# A fitted model's guesses for real and hypothetical materials (not calculations)

compound; symmetry; theory; predicted band gap [eV]
YPSe3S; P-1; ML-HSE06; 2.1
Li3YPbF12; P63mc; ML-HSE06; 3.5
AgSbTeSi; C2/m; ML-HSE06; 0.4
CrMo2BO6; P4/mmm; ML-HSE06; 1.5
Sr2MgPN; P2_1/m; ML-HSE06; 1.9
HfSe2Cl2; C2/m; ML-HSE06; 1.8
BaSr2Nb6Al4O24; P-1; ML-HSE06; 5.4
Gd7GaMo12O48; P-6m2; ML-GW (G₀W₀@HSE06); 6.6
ordered HgTe0.5Se0.5; Cmmm; ML-HSE06; 0.0
Mg2SbBO6; C2/m; ML-HSE06; 5.0
C20H16Cl6N4O4; P-1; ML-HSE06; 2.7
Rh4(CO3)N6·H2O; P21/m; ML-HSE06; 2.2
Mn2CrTaO6; R32; ML-GW (G₀W₀@r2SCAN); 3.2
CsFrMg2H6; I4_122; ML-HSE06; 3.8
RaCa3SnSi; R-3m; ML-HSE06; 0.9
BiIrO4; Cmcm; ML-HSE06; 0.0